Estimated by a model fitted to DFT

[ML-r2SCAN+rVV10] tetragonal Y2BiO2(101) with a tetragonal CoPt(001) overlayer: work of separation W_sep = 2.07 J/m²
[ML-r2SCAN+rVV10] orthorhombic RuB2(110) with a tetragonal Hf2Ge(101) overlayer: work of separation W_sep = 3.53 J/m²
[ML-r2SCAN+rVV10] TiSi2-type RuAl2(001) with a tetragonal MoO2(100) overlayer (remark: this method failed a lab check: work of separation): work of separation W_sep = 2.27 J/m²
[ML-r2SCAN+rVV10] orthorhombic SrSi6N8(100) with an orthorhombic Si2N2O(010) overlayer: work of separation W_sep = 4.91 J/m²
[ML-r2SCAN+rVV10] pyrochlore Ca2Nb2O7(110) with a cubic Ba3SnO(110) overlayer (remark: this method failed a lab check: work of separation): work of separation W_sep = 1.04 J/m²
[ML-r2SCAN+rVV10] fcc Rh(110) with a tetragonal WSi2(001) overlayer: work of separation W_sep = 5.3 J/m²
[ML-r2SCAN+rVV10] Fm-3m Pb(111) on I-42d ZnGeP2(101) (remark: this method failed a lab check: work of separation): work of separation W_sep = 0.95 J/m²
[ML-r2SCAN+rVV10] Ta-terminated TaB2(0001) with a Ba(110) overlayer (remark: this method has passed no lab check, and failed one on pairs that react): work of separation W_sep = 1.75 J/m²
[ML-r2SCAN+rVV10] orthorhombic PdGe(011) with a ZrSi2-type HfGe2(001) overlayer: work of separation W_sep = 1.82 J/m²
[ML-r2SCAN+rVV10] tetragonal Zr5Te4(110) with a hexagonal Cd(10-10) overlayer: work of separation W_sep = 0.94 J/m²
[ML-r2SCAN+rVV10] thortveitite-type In2Si2O7(110) with a rock-salt LiF(100) overlayer: work of separation W_sep = 0.7 J/m²
[ML-r2SCAN+rVV10] orthorhombic MoO3(100) with an orthorhombic Ni2Ge(100) overlayer (remark: this method failed a lab check: work of separation): work of separation W_sep = 1.22 J/m²
[ML-r2SCAN+rVV10] trigonal HfTe2(0001) with a hexagonal Tm(0001) overlayer: work of separation W_sep = 1.82 J/m²
[ML-r2SCAN+rVV10] trigonal GeO2(10-10) with a CsCl-type PrCd(111) overlayer (remark: this method failed a lab check: work of separation): work of separation W_sep = 3.55 J/m²
[ML-r2SCAN+rVV10] orthorhombic Sr3Sn2O7(100) with a hexagonal PtSn(10-10) overlayer (remark: this method failed a lab check: work of separation): work of separation W_sep = 1.21 J/m²
[ML-r2SCAN+rVV10] fcc Pd(110) with a cubic LaRu2(111) overlayer: work of separation W_sep = 3.98 J/m²
[ML-r2SCAN+rVV10] MAX-phase V2GaC(0001) with a bcc Na(111) overlayer: work of separation W_sep = 1.5 J/m²
[ML-r2SCAN+rVV10] monoclinic CuAl(001) with a hexagonal YGa2(0001) overlayer: work of separation W_sep = 2.9 J/m²
[ML-r2SCAN+rVV10] tetragonal MgSiAs2(100) with a hexagonal Cd(10-11) overlayer (remark: this method failed a lab check: work of separation): work of separation W_sep = 1.02 J/m²
[ML-r2SCAN+rVV10] Pa-3 MgSe2(100) on R-3m NaTmS2(0001): work of separation W_sep = 0.35 J/m²
[ML-r2SCAN+rVV10] hexagonal AlN(0001)B with a trigonal SrMg2N2(0001) overlayer: work of separation W_sep = 3.3 J/m²
[ML-r2SCAN+rVV10] tetragonal GeO2(100) with a cubic MgRh2O4(110) overlayer: work of separation W_sep = 1.47 J/m²
[ML-r2SCAN+rVV10] CeO2(111) with an Os(0001) overlayer (remark: this method failed a lab check: a work of adhesion's change between two substrates): work of separation W_sep = 2.07 J/m²
[ML-r2SCAN+rVV10] CsCl-type ThTe(110) with a rock-salt ThSe(100) overlayer: work of separation W_sep = 1.15 J/m²
[ML-r2SCAN+rVV10] P42/mnm MoO2(001) on Pnma Mg2SiO4(010) (remark: this method failed a lab check: work of separation): work of separation W_sep = 2.13 J/m²
[ML-r2SCAN+rVV10] cubic LaP(100) with a rhombohedral B6P(10-11) overlayer: work of separation W_sep = 1.59 J/m²
[ML-r2SCAN+rVV10] orthorhombic SrZnO2(001) with a rhombohedral RbDyO2(0001) overlayer: work of separation W_sep = 0.46 J/m²
[ML-r2SCAN+rVV10] Rh(001) on VC(110) (rock salt structure) (remark: this method has passed no lab check, and failed one on pairs that react): work of separation W_sep = 5.25 J/m²
[ML-r2SCAN+rVV10] tetragonal TiAl3(112) with a cubic YIr2(110) overlayer: work of separation W_sep = 4.17 J/m²
[ML-r2SCAN+rVV10] cubic Cs2PtCl6(110) with a tetragonal HfO2(100) overlayer: work of separation W_sep = 0.44 J/m²
[ML-r2SCAN+rVV10] tetragonal V3B2(100) with a hexagonal Sr(10-11) overlayer: work of separation W_sep = 2.04 J/m²
[ML-r2SCAN+rVV10] orthorhombic CaB2O4(001) with a cubic CuI(110) overlayer: work of separation W_sep = 0.3 J/m²